Estimates, from a fitted model

<!-- Nd₀.₈₅Hf₀.₁Fe₃.₉Sb₁₂ ML-estimated lattice thermal conductivity: 1.31 W/(m K) -->
Bear in mind that Na₂S₀.₀₈Se₀.₉₂O₄ has an ML-estimated phononic thermal conductivity of 0.93 W/mK.